Estimated by a model fitted to DFT

* Pnma CaZrO3(001) on Pm-3m KHgF3(110): estimated r2SCAN+rVV10 ideal work of separation 1.7 J m-2
* fcc Cu(100)/monoclinic ZrTe3(001) stack: estimated r2SCAN+rVV10 ideal work of separation 1.3 J m-2
* tetragonal V8N(110)/tetragonal Mn2Au(001) stack: estimated r2SCAN+rVV10 ideal work of separation 4 J m-2
* F-43m AlP(110) on P-4m2 Ga2AsP(001) [zincblende (100)]: estimated r2SCAN+rVV10 ideal work of separation 1.2 J m-2